Approximate values: calculated results with some random noise added.

The table lists the approximate r2SCAN+rVV10 with HSE06 band edges conduction band offset (film relative to the substrate) for R-3 CaPtF6(12-32) on top of C2/c MgGeO3(110) as about -2.1 eV.
The approximate r2SCAN+rVV10 with HSE06 band edges functional places the conduction band offset (film relative to the substrate) for Ia-3 In2O3(110) on top of P42/nmc ZrO2(100) at -3.21 eV.
Q: What is the approximate r2SCAN+rVV10 with HSE06 band edges conduction band offset (film relative to the substrate) for I4/mmm Ba2SnO4(001) on P-3m1 Ge2As2Te5(0001)? A: about 3.33 eV.
Applied to Ia-3 In2O3(100) on Fm-3m SnTe(100), approximate r2SCAN+rVV10 with HSE06 band edges gives the conduction band offset (film relative to the substrate) as about -1.0 eV.
Estimated conduction band offset (film relative to the substrate) for I4/mmm Rb2HgO2(001) on P21/c Ca3WO6(001) (approximate r2SCAN+rVV10 with HSE06 band edges): -2.16 eV.
Approximate r2SCAN+rVV10 with HSE06 band edges puts the conduction band offset (film relative to the substrate) for Fm-3m RbI(110) on Fdd2 Ag2O3(010) at 3.4 eV.
The approximate r2SCAN+rVV10 with HSE06 band edges result for the conduction band offset (film relative to the substrate) of P-4m2 AlGaAs2(112) [zincblende (110)] on top of I23 Bi12GeO20(110) is -0.49 eV.
The conduction band offset (film relative to the substrate) that approximate r2SCAN+rVV10 with HSE06 band edges assigns to Pnma MoO3(100) on top of Fm-3m PbS(100) is 0.47 eV.
